Estimated by a model fitted to DFT

zinc-blende ZnTe, diffusing W interstitials [+2]
functional: estimated HSE06
migration barrier: 1.3 eV

ZrO2 (space group P42/nmc), mobile interstitial Co carrying total charge +1, tetragonal
functional: ML-r2SCAN
rate-limiting migration barrier: 2.04 eV

GaP (space group F-43m), diffusing Hf interstitials carrying total charge +2, zinc-blende
functional: surrogate r2SCAN
hopping barrier for long-range diffusion: 1.58 eV

Ga2O3, interstitial W atoms, q = +2, β-phase
functional: surrogate HSE06
hopping barrier for long-range diffusion: 1.2 eV

SiC (space group F-43m), F migration by the interstitial mechanism, 3C, charge +1
functional: ML-estimated r2SCAN
migration energy: 2.35 eV

Ge (space group Fd-3m), interstitial P atoms, q = +1, diamond-cubic
functional: ML-r2SCAN
hopping barrier for long-range diffusion: 0.44 eV